Q: What does ML-r²SCAN and HSE06 give for Cu$_{3}$FeCa$_{2}$Ba$_{6}$O$_{12}$ [R3m, no. 160]?
A: The electronic permittivity is 4.04.

Q: What does ML-hybrid DFT (HSE06) give for NaVSO$_{4}$F$_{2}$ [P2$_{1}$/c, no. 14]?
A: The electronic permittivity is 2.51.

Task: estimate the ML-HSE06, on the structure from r²SCAN result for ZnHg$_{3}$Mg$_{4}$Li$_{8}$As$_{8}$ [P-4, no. 81].
Answer: electronic permittivity in HSE06 9.3

Task: estimate the ML-hybrid DFT (HSE06) result for MnCoO$_{4}$ [Pmm2, no. 25].
Answer: electronic permittivity 7.58

Q: What does ML-hybrid DFT (HSE06) give for Mg8Si4Sn3GeP16 [Pm]?
A: The electronic permittivity is 7.59.

Q: What does ML-DFT-PBEsol give for Bi$_{2}$O$_{2}$S [C2/c, no. 15]?
A: The electronic permittivity is 10.0.

Q: What does ML-hybrid DFT (HSE06) give for Li6Hf2Al2CuO11 [Cm]?
A: The electronic permittivity is 3.39.

Task: estimate the ML-r²SCAN and r²SCAN+rVV10 result for SnGeOF2 [C2/m].
Answer: electronic permittivity 3.89

Task: estimate the ML-hybrid DFT (HSE06) result for Be$_{4}$K$_{10}$O$_{9}$ [P-1, no. 2].
Answer: electronic permittivity 2.47

Q: What does ML-hybrid DFT (HSE06) give for CsH$_{2}$VO$_{4}$ [P2$_{1}$, no. 4]?
A: The electronic permittivity is 2.59.

Q: What does ML-hybrid DFT (HSE06) give for Ba3SnMo4O16 [C2]?
A: The electronic permittivity is 3.48.

Task: estimate the ML-DFT (r2SCAN) result for CuInGa4Se8 [P-42m].
Answer: electronic permittivity by r2SCAN 7.83